Approximate values: calculated results with some random noise added.

Note that the approximate r2SCAN+rVV10 interfacial work of separation for F-43m BAs(110)/R-3c GaF₃(01-12) is about 1.0 J m-2.
The interfacial work of separation that approximate r2SCAN+rVV10 assigns to Pb(111) bonded to KBr(001) (rock salt structure) (remark: this method failed a lab check: a work of adhesion's change between two substrates) is 0.3 J m-2.
The approximate r2SCAN+rVV10 prediction for the interfacial work of separation of P6/mmm YSi₂(10-11)/Pnma Sb₂S₃(100) (remark: this method failed a lab check: work of separation) is about 0.2 J m-2.
For P-3m1 Ge₂Sb₂Te₅(0001)/P4/nmm CaHBr(001), the interfacial work of separation expected from approximate r2SCAN+rVV10 is about 0.2 J m-2.
In the case of R32 Ni3Se2(10-11) on R3m BaTiO3(11-20) (remark: this method failed a lab check: work of separation), the interfacial work of separation from approximate r2SCAN+rVV10 is about 0.71 J m-2.
In approximate r2SCAN+rVV10, the interfacial work of separation associated with Pmc21 ScAlN2(110) [wurtzite (10-10)] on P4/nmm CaHI(001) is 0.48 J m-2.
This section concerns BL Sr₂FeO₃Br, whose work of adhesion in approximate r2SCAN+rVV10 is about 0.45 J m-2.
Note on Im-3m Cs(110)/Pmn2₁ AgCd₂GaS₄(010) (remark: this method failed a lab check: work of separation): interfacial work of separation with approximate r2SCAN+rVV10 is about 0.76 J m-2.
The approximate r2SCAN+rVV10 prediction for the interfacial work of separation of C2/m Pt3Si(110) on Im-3m V(110) is 4.75 J m-2.
Our approximate r2SCAN+rVV10 estimate of the interfacial work of separation for Pm-3m SmRh(110)/Fd-3m Gd₂Ti₂O₇(110) (remark: this method failed a lab check: work of separation) is 1.24 J m-2.
With approximate r2SCAN+rVV10, the interfacial work of separation for Pbca PdSe₂(001)/Fd-3m Ge(100) is 0.71 J m-2.
The approximate r2SCAN+rVV10 number for the interfacial work of separation of Y(0001) bonded to B-terminated ZrB₂(0001) (aluminium diboride structure) is 4.97 J m-2.
